Machine-learning estimates, not calculations

At the ML-estimated r2SCAN level, W migration by the interstitial mechanism in Y3Al5O12 (Ia-3d) (garnet, charge +4) shows a migration barrier of 1.76 eV. According to surrogate r2SCAN, Pt_i migration in bixbyite Sc2O3 (Ia-3, cubic) (neutral charge state) has a migration barrier of 1.49 eV. At the estimated HSE06 level, As migration by the vacancy mechanism in HfO2 (P21/c) (monoclinic, on O's site, paired with a vacancy of O, charge -1) shows a migration barrier of 3.38 eV. At the ML-r2SCAN level, Li migration by the vacancy mechanism in SiC (F-43m) (3C, on C's site, paired with a vacancy of C, charge +1) shows a migration barrier of 4.69 eV. At the surrogate r2SCAN level, Se migration by the interstitial mechanism in InGaAs2 (P-4m2) (ordered zinc-blende, charge +2) shows a migration barrier of 0.91 eV. According to ML-estimated r2SCAN, Ni migration by the interstitial mechanism in AlAs (F-43m) (zinc-blende, charge +2) has a migration barrier of 0.63 eV. According to ML-predicted r2SCAN, H_i migration in Pt has a migration barrier of 0.61 eV. According to ML-predicted r2SCAN, W migration by the vacancy mechanism in GaN (P63mc) (wurtzite, on Ga's site, paired with a vacancy of Ga, charge 0) has a migration barrier of 2.99 eV. At the surrogate HSE06 level, diffusion of the Li_Ga-Vac_Ga complex in GaSb (1+ charge state) shows a migration barrier of 1.27 eV. According to estimated r2SCAN, B_i migration in wurtzite BeO (P6_3mc, hexagonal) (1+ charge state) has a migration barrier of 1.17 eV. According to estimated r2SCAN, Nb migration by the interstitial mechanism in Ge (Fd-3m) (diamond-cubic, charge 0) has a migration barrier of 1.57 eV. At the ML-predicted HSE06 level, diffusion of the As_C-Vac_C complex in diamond-cubic C (Fd-3m, cubic) (2- charge state) shows a migration barrier of 7.81 eV. According to ML-r2SCAN, interstitial vanadium diffusion in β-Si3N4 (P6_3/m, hexagonal) (1+ charge state) has a migration barrier of 0.6 eV. At the ML-predicted r2SCAN level, diffusion of the Cl_C-Vac_C complex in rock-salt TiC (Fm-3m, cubic) shows a migration barrier of 3.94 eV. At the ML-estimated r2SCAN level, Be_i migration in orthorhombic YF3 (Pnma, orthorhombic) (2+ charge state) shows a migration barrier of 1.08 eV. According to surrogate r2SCAN, Ni_i migration in zinc-blende ZnS (F-43m, cubic) (2+ charge state) has a migration barrier of 0.7 eV. At the ML-estimated r2SCAN level, Ag_i migration in θ-Al2O3 (C2/m, monoclinic) (neutral charge state) shows a migration barrier of 0.18 eV. At the ML-predicted r2SCAN level, diffusion of the Sr_Si-Vac_Si complex in orthorhombic NiSi (Pnma, orthorhombic) shows a migration barrier of 2.05 eV. At the ML-estimated r2SCAN level, Sn_i migration in anatase TiO2 (I4_1/amd, tetragonal) (2+ charge state) shows a migration barrier of 1.22 eV. According to ML-estimated r2SCAN, interstitial vanadium diffusion in InP (3+ charge state) has a migration barrier of 1.38 eV. At the ML-HSE06 level, Ga_i migration in bixbyite In2O3 (Ia-3, cubic) (1+ charge state) shows a migration barrier of 1.1 eV. At the ML-HSE06 level, Zr_i migration in fluorite-type CaF2 (Fm-3m, cubic) (4+ charge state) shows a migration barrier of 2.95 eV. At the surrogate r2SCAN level, Pt migration by the interstitial mechanism in ZnSe (F-43m) (zinc-blende, charge 0) shows a migration barrier of 0.72 eV.